Surrogate-model predictions for possibly hypothetical materials (not calculations)

We ran an ML model of the study of adsorption in HSE06 (starting from r2SCAN's structures) on a (210) slab of Mn6RuSn [P4/m, no. 83] and found that its adsorption energy E_ads of CO calculated with the HSE06 hybrid functional is -1.87 eV. When the (201) surface of MnPd3Zn2 [Cmmm] is calculated with an ML model of the study of adsorption in HSE06 (starting from r2SCAN's structures), the energy of hydrogen adsorption with the Heyd–Scuseria–Ernzerhof (HSE06) functional is -0.41 eV. We ran an ML model of the study of adsorption in HSE06+D4 (starting from r2SCAN+rVV10's structures) on a (110) slab of Li2HgSnTe4 [I-4, no. 82] and found that its energy of adsorption of oxygen from D4-corrected HSE06 is 1.12 eV. When a (010) slab of YPdNbO6 [Pna2_1, no. 33] is calculated with an ML model of the study of adsorption in HSE06 (starting from r2SCAN's structures), the adsorption energy E_ads of H2O calculated with the HSE06 hybrid functional is -1.40 eV. We ran ML-RPBE on the (211) surface of CeAu3Se4 [Pm-3n] and found that its DFT-RPBE CO adsorption energy is -0.54 eV. We ran ML-DFT-r2SCAN on a (100) slab of CaMgPt2P2 [Pmc2_1, no. 26] and found that its DFT-r2SCAN adsorption energy of atomic hydrogen is -0.52 eV. When a (131) slab of Ta2Y3 [Cmcm, no. 63] is calculated with ML-RPBE, the ΔE_N (RPBE) is -2.79 eV. When a (010) slab of BiIn2AsSe6 [Cm, no. 8] is calculated with ML-DFT-r2SCAN, the DFT-r2SCAN adsorption energy of atomic hydrogen is -0.13 eV. When the (110) surface of Na2AgPS4 [Pmn21] is calculated with an ML model of the study of adsorption in HSE06+D4 (starting from r2SCAN's structures), the energy of adsorption of chlorine from D4-corrected HSE06 is 0.19 eV. We ran ML-RPBE on a (100) slab of NdBiO3 [Pnma, no. 62] and found that its ΔE_C (RPBE) is 4.48 eV. We ran ML-RPBE on a (100) slab of Mg3Ag7Zn2 [I4/mmm, no. 139] and found that its ΔE_H (RPBE) is 0.18 eV. We ran ML-RPBE on a (101) slab of Sc2Pt3Ge5 [Ibam, no. 72] and found that its ΔE_H (RPBE) is -0.05 eV. We ran an ML model of the study of adsorption in HSE06+D4 (starting from r2SCAN's structures) on the (11-20) surface of Mn2RhAu [R3m] and found that its energy of adsorption of hydrogen from D4-corrected HSE06 is -0.64 eV. When the (10-10) surface of MgZnSi [P-6m2] is calculated with ML-RPBE, the ΔE_H (RPBE) is -0.10 eV. When the (100) surface of ScHfRh2 [Fm-3m] is calculated with ML-RPBE, the ΔE_N (RPBE) is -1.35 eV. We ran ML-RPBE on the (010) surface of Ru5Mo [C2/m] and found that its ΔE_N (RPBE) is -1.04 eV.